Within ML-r2SCAN meta-GGA, hexagonal In$_3$Ir$_2$La$_3$Pt (P$\bar{6}$2m, no. 189) is found to have a localised surface plasmon Q factor (−ε$_1$/ε$_2$) for 633 nm light of 0.0.
Within ML-r2SCAN meta-GGA, PtGeSn (F-43m) is found to have a localised surface plasmon Q factor (−ε$_1$/ε$_2$) for 633 nm light of 0.1.
Within ML-r2SCAN meta-GGA, tetragonal BaInY$_2$ (P4/mmm, no. 123) is found to have a localised surface plasmon Q factor (−ε$_1$/ε$_2$) for 633 nm light of 0.1.
orthorhombic Ag$_2$SSrZn (Imm2, no. 44) was studied in ML-r2SCAN meta-GGA, where its localised surface plasmon Q factor (−ε$_1$/ε$_2$) for 633 nm light equals 0.2.
tetragonal HfPd$_9$Zn$_2$ (P4/mmm, no. 123) was studied in ML-r2SCAN meta-GGA, where its localised surface plasmon Q factor (−ε$_1$/ε$_2$) for 633 nm light equals 0.0.
Within ML-r2SCAN meta-GGA, rhombohedral Pt$_4$Y$_3$ (R$\bar{3}$, no. 148) is found to have a localised surface plasmon Q factor (−ε$_1$/ε$_2$) for 633 nm light of 0.1.
Within ML-r2SCAN meta-GGA, monoclinic Co$_2$CuMg (C2/m, no. 12) is found to have a localised surface plasmon Q factor (−ε$_1$/ε$_2$) for 633 nm light of 0.4.
triclinic Pt$_2$ScTi (P$\bar{1}$, no. 2) was studied in ML-r2SCAN meta-GGA, where its localised surface plasmon Q factor (−ε$_1$/ε$_2$) for 633 nm light equals 0.1.
orthorhombic PbY$_2$Zn$_5$ (Cmcm, no. 63) was studied in ML-r2SCAN meta-GGA, where its localised surface plasmon Q factor (−ε$_1$/ε$_2$) for 633 nm light equals 0.1.
Within ML-r2SCAN meta-GGA, orthorhombic Hg$_4$Li$_7$Se (Pnnm, no. 58) is found to have a localised surface plasmon Q factor (−ε$_1$/ε$_2$) for 633 nm light of 0.6.
Within ML-r2SCAN meta-GGA, tetragonal MgRhSc$_2$ (P4/mmm, no. 123) is found to have a localised surface plasmon Q factor (−ε$_1$/ε$_2$) for 633 nm light of 0.2.
monoclinic MgSr$_{16}$Y (C2, no. 5) was studied in ML-r2SCAN meta-GGA, where its localised surface plasmon Q factor (−ε$_1$/ε$_2$) for 633 nm light equals 1.4.